Output of a DFT surrogate

[ML-r²SCAN+U and HSE06] CuVF5 in C2/c: electronic contribution to the dielectric constant = 2.56